Surrogate-model predictions

ML-r2SCAN+rVV10 predicts that LaZn5(11-21) [P6/mmm] on top of NiAl(110) [Pm-3m] has a work of separation of 2.41 J/m².
ML-r2SCAN+rVV10 gives Ta2C(01-11) [P-3m1] on top of AlP(100) [F-43m] (remark: this method failed a lab check: work of separation) a work of separation of 2.56 J/m².
ML-r2SCAN+rVV10 predicts that Pm-3m VIr3(100) on R-3m Bi2Te3(0001) (remark: this method failed a lab check: work of separation) has a work of separation of 1.96 J/m².
ML-r2SCAN+rVV10 predicts that Ba3As2O8(0001) [R-3m] on top of NaBr(100) [Fm-3m] has a work of separation of 0.31 J/m².
ML-r2SCAN+rVV10 predicts that I4/mmm Ba2PbO4(110) on I41/amd HfSiO4(100) has a work of separation of 1.63 J/m².
ML-r2SCAN+rVV10 predicts that PdCu3(100) [Pm-3m] on top of Ta5Si3(110) [I4/mcm] has a work of separation of 3.99 J/m².
ML-r2SCAN+rVV10 gives GeSe(001) [Pnma] on top of CuGaSe2(110) [I-42d] a work of separation of 0.45 J/m².
ML-r2SCAN+rVV10 gives CuPd(110) on Si2N2O(110) (sinoite structure) (remark: this method failed its lab check) a work of separation of 1.88 J/m².